Output of a DFT surrogate for real and hypothetical materials (not first-principles results).

Calculations on Ca2ZrO3 (Immm) with ML-r2SCAN meta-GGA yield an electrical resistivity at 300 K of 33.4 μΩ cm.
With ML-DFT (PBEsol), we obtain for Ti2ZnSi3 (Pmmn) an electrical resistivity at 300 K of 24.4 μΩ cm.